Rough figures, taken from calculations and perturbed at random

crystal; symmetry; system; theory; remark; result
diamond (carbon); -; Sn_C-C_i associate; approximate hybrid DFT (HSE06); Sn_C–C_i(-1) may not be converged; binding energy (positive if they attract) (Sn_C(0) + C_i(-1) → Sn_C–C_i(-1)) 3 eV
monoclinic zirconium(IV) oxide; #14; Ga_Zr-Hf_Zr associate; approximate hybrid DFT (HSE06); -; binding energy (positive if they attract) (between neutral defects) -0.2 eV
aluminium nitride; -; diffusion of interstitial Cr, neutral charge state; approximate hybrid DFT (HSE06); "At the highest saddle the closed shell isn't the lowest electronic state; If the spin changes on the way, to 4 unpaired electrons, the barrier in r2SCAN could be as low as 1.31 eV; If the spin changes on the way, to 4 unpaired electrons, the barrier in HSE06 could be as low as 1.23 eV; If the spin changes on the way, to 2 unpaired electrons, the barrier in r2SCAN in the smaller cell could be as low as 1.58 eV"; migration barrier (within the (0 0 1) plane) 2.08 eV
tetragonal zirconium(IV) silicate; #141; F_O-N_O associate; approximate hybrid DFT (HSE06); -; transition level above valence band (+2/+1) 1.1 eV
4H-SiC; P63mc; Sc on Si's site next to Si on C's site; approximate hybrid DFT (HSE06); -; binding energy (positive if they attract) (Sc_Si(0) + Si_C(0) → Sc_Si–Si_C(0)) 0.91 eV
hexagonal La2O3; P-3m1; Al on La's site next to N on O's site; approximate hybrid DFT (HSE06); "the host may rearrange around Al_La–N_O(+7); Al_La–N_O(+7) may not be converged; the host may rearrange around N_O(+7); N_O(+7) may not be converged"; binding energy (positive if they attract) (Fermi level at the host's own trapped hole's level) 0.98 eV
Al2O3; R-3c; Si migration by the interstitial mechanism, corundum, charge 0; approximate hybrid DFT (HSE06); -; migration barrier (within the (0 0 1) plane) 1.81 eV
magnesium monoxide; -; vacancy-mediated In diffusion on the Mg sublattice, 1- charge state; approximate DFT (r2SCAN); -; migration barrier (in all three dimensions) 2.36 eV
monoclinic HfO2; P21/c; Lu on Hf's site next to interstitial Cu; approximate hybrid DFT (HSE06); -; binding energy (positive if they attract) (Lu_Hf(-1) + Cu_i(+3) → Lu_Hf–Cu_i(+2)) 0.4 eV
β-Si3N4; P63/m; B on Si's site next to Mg on Si's site; approximate hybrid DFT (HSE06); -; binding energy (positive if they attract) (Fermi level at mid-gap) -1.27 eV
2H-MoS2; P63/mmc; P on S's site next to a vacancy of Mo; approximate hybrid DFT (HSE06); "P_S–v_Mo(-3) may not be converged; P_S–v_Mo can rearrange into a lower defect"; binding energy (positive if they attract) (P_S(-1) + v_Mo(-2) → P_S–v_Mo(-3)) 0.28 eV
Ge; Fd-3m; Ru migration by the interstitial mechanism, diamond-cubic, charge 0, unpaired electrons: 2; approximate DFT (r2SCAN); -; migration barrier (in all three dimensions) 0.78 eV
alpha-quartz silicon(IV) oxide; -; S_O-Na_i associate; approximate hybrid DFT (HSE06); -; binding energy (positive if they attract) (between neutral defects) 1.03 eV
elemental silicon; -; C_Si-H_i associate; approximate hybrid DFT (HSE06); -; binding energy (positive if they attract) (C_Si(0) + H_i(-1) → C_Si–H_i(-1)) 0.93 eV
monoclinic hafnium zirconate; #7; W_Hf-V_Hf associate, ordered alloy structure; approximate hybrid DFT (HSE06); "W_Hf–v_Hf(-4) may not be converged; W_Hf–v_Hf(-5) may not be converged; W_Hf–v_Hf can rearrange into a lower defect; a level of W_Hf–v_Hf may be missing"; transition level above valence band (-4/-5) 5.27 eV
wurtzite GaN; P63mc; Be on Ga's site next to O on N's site; approximate hybrid DFT (HSE06); -; binding energy (positive if they attract) (Fermi level at the valence band's top) 0.64 eV
zinc blende ZnS; #216; Al_Zn-H_i associate; approximate hybrid DFT (HSE06); -; binding energy (positive if they attract) (between neutral defects) 3.14 eV
gallium monophosphide; -; O_P-V_P associate; approximate hybrid DFT (HSE06); "O_P–v_P(-1) can rearrange into a lower defect; the host may rearrange around O_P–v_P(-1); O_P–v_P can rearrange into a lower defect; v_P can rearrange into a lower defect"; binding energy (positive if they attract) (O_P(0) + v_P(-1) → O_P–v_P(-1)) 1.48 eV
hafnon (hafnium(IV) silicate); -; Al_Si-La_Hf associate; approximate hybrid DFT (HSE06); Al_Si–La_Hf can rearrange into a lower defect; binding energy (positive if they attract) (Al_Si(-1) + La_Hf(-1) → Al_Si–La_Hf(-2)) 0 eV
gallium(III) antimonide; -; V_Ga-H_i associate; approximate hybrid DFT (HSE06); -; binding energy (positive if they attract) (v_Ga(-2) + H_i(+1) → v_Ga–H_i(-1)) 1 eV
indium monophosphide; -; Se_P-Sn_In associate; approximate hybrid DFT (HSE06); -; binding energy (positive if they attract) (Se_P(+1) + Sn_In(+1) → Se_P–Sn_In(+2)) -1.04 eV
zinc blende SiGe; -; P_Si-V_Ge associate, ordered alloy structure; approximate hybrid DFT (HSE06); "P_Si–v_Ge(0) can rearrange into a lower defect; P_Si(+1) can rearrange into a lower defect; v_Ge(-1) can rearrange into a lower defect"; binding energy (positive if they attract) (P_Si(+1) + v_Ge(-1) → P_Si–v_Ge(0)) 1.22 eV
wolfram; -; vacancy-mediated Mg diffusion on the W sublattice; approximate DFT (r2SCAN); -; migration barrier (in all three dimensions) 1.6 eV
2H-tungsten(IV) selenide; -; P_Se-V_W associate; approximate hybrid DFT (HSE06); "P_Se–v_W(+1) can rearrange into a lower defect; P_Se–v_W(0) can rearrange into a lower defect; P_Se–v_W can rearrange into a lower defect"; transition level below conduction band (+1/0) 1.69 eV